Estimates, from a fitted model

The ML-estimated static permittivity exhibited by YBa4B3O10 is 10.4.

The ML-estimated static permittivity exhibited by Ca3Bi2Mg5O11 (calcium bismuth magnesium oxide) is 22.7.